Ga-Au-Ti compound GaAu2Ti2 (space group Cm, monoclinic) / ML-PBEsol + spin-orbit coupling / room-temperature resistivity 92 μΩ-cm
RbNa7Rh8Pb8F48 (space group Cc, monoclinic) / ML-r²SCAN / CBM effective mass 13.4 m_0
melt-quenched amorphous W65Cu35 / ML-r²SCAN (remark: a learned potential made the glass) / formation energy per atom 0.43 eV/atom
AuSiAs (space group R3m, rhombohedral), at 300 K / ML-r²SCAN / lattice contribution to thermal conductivity in the isotopically pure limit 15.8 W m⁻¹ K⁻¹
indium scandium oxide In7ScO12 (space group C2/c, monoclinic), (21-1)-oriented surface, from the bulk band edges / ML-HSE / ionization energy 7.52 eV
Y2NiSiO6 (space group P21/c, monoclinic) / ML-r²SCAN+U / high-frequency dielectric constant ε∞ 4.15
La-Au-Hg compound LaAu2Hg3 (space group P6/mmm, hexagonal), (0001)-oriented surface / ML-GGA-PBEsol / surface energy σ 0.72 J m-2
beryllium nickel arsenide BeNi5As4 (space group P-1, triclinic) / ML-r²SCAN+rVV10 / predicted electronic band gap 0.00 eV
melt-quenched amorphous Ni37Cu36Nb19Sn8 / ML-r²SCAN (remark: a learned potential made the glass) / formation energy per atom 0.00 eV/atom
glassy 56.2SiO2·15Al2O3·15.7B2O3·13.1MgO / ML-r²SCAN with HSE06's shift (remark: a learned potential made the glass; this method failed a lab check) / predicted Eg (Tauc) 6.85 eV
Cs2TiI2Br2Cl2 (space group P21/c, monoclinic) / ML-r²SCAN+rVV10 / effective mass of a hole (m*h) 1.61 m_0
Ga(010) on N-ended Ta2N(−12−11) (ε-Fe2N structure) / ML-r²SCAN+rVV10 (remark: this method failed a lab check) / W_sep 2.45 J m-2